Machine-learning estimates, not calculations

| Formula | Functional | Remark | Result |
|---|---|---|---|
| ZrH2(101)/ZrSiO4(100) | surrogate r2SCAN+rVV10 | this method failed a lab check: work of separation | work of interfacial separation 1.27 J/m^2 |
| P63/mmc Ta2GaC(0001) on C2/m TaTe2(20-1) | surrogate r2SCAN+rVV10 | - | work of interfacial separation 1.79 J/m^2 |
| Mo(110)/Mo3Ge(110) | surrogate r2SCAN+rVV10 | - | work of interfacial separation 4.95 J/m^2 |
| Co2Si(001)/cubic GaN(110) | surrogate r2SCAN+rVV10 | this method failed a lab check: work of separation | work of interfacial separation 2.04 J/m^2 |
| Pd7Se4(100)/WO3(001) | surrogate r2SCAN+rVV10 | this method failed a lab check: work of separation | work of interfacial separation 0.65 J/m^2 |
| Pt(111)/ZrO2(111) (baddeleyite structure) interface | surrogate r2SCAN+rVV10 | this method failed a lab check: a work of adhesion's change between two substrates | work of separation (WoS) 1.24 J/m^2 |
| Mo2GaC(10-10)/Ir(110) | surrogate r2SCAN+rVV10 | - | work of interfacial separation 3.49 J/m^2 |
| Pm-3m YMg(110) on P4/nmm ThOTe(001) | surrogate r2SCAN+rVV10 | this method failed a lab check: work of separation | work of interfacial separation 1.09 J/m^2 |
| YSe(100)/MgCu2(110) | surrogate r2SCAN+rVV10 | - | work of interfacial separation 1.68 J/m^2 |
| AlInP2(100) [zincblende (110)]/SnTe(110) | surrogate r2SCAN+rVV10 | - | work of interfacial separation 0.48 J/m^2 |
| TiIr3(110)/cubic LaAlO3(110) | surrogate r2SCAN+rVV10 | this method failed a lab check: work of separation | work of interfacial separation 2.48 J/m^2 |
| ScB2(11-20)/Sn(110) | surrogate r2SCAN+rVV10 | - | work of interfacial separation 2.21 J/m^2 |
| NbRh3(110)/Sb2Se3(101) | surrogate r2SCAN+rVV10 | this method failed a lab check: work of separation | work of interfacial separation 2.61 J/m^2 |
| SrTiN2(001)/ScPdSb(100) | surrogate r2SCAN+rVV10 | - | work of interfacial separation 0.94 J/m^2 |
| HfSi2(010)/Cu2ZnGeTe4(001) | surrogate r2SCAN+rVV10 | this method failed a lab check: work of separation | work of interfacial separation 2.1 J/m^2 |
| Er(10-10)/HfSi(001) | surrogate r2SCAN+rVV10 | - | work of interfacial separation 2.73 J/m^2 |